Surrogate-model predictions

Q: What does ML-estimated HSE06 give for Na on Ga's site next to Se on N's site in wurtzite GaN (space group P63mc)?
A: The complex binding energy for (Na(Ga)-Se(N))[+1] formed from Na(Ga)[0] + Se(N)[+1] (energy cost of separating the pair) is 0.9 eV.

Task: estimate the surrogate HSE06 result for Mo incorporated on the C sublattice neighboring P incorporated on the Si sublattice in 4H-silicon carbide.
Answer: complex binding energy for (Mo(C)-P(Si))[0] formed from Mo(C)[−1] + P(Si)[+1] (energy cost of separating the pair) 1.5 eV

Q: What does estimated HSE06 give for Ca on Hf's site next to interstitial N in monoclinic HfO2 (space group P21/c) (remark: shallow levels aren't counted)?
A: The transition level ε(+3/+1) measured from the VBM is 0.55 eV.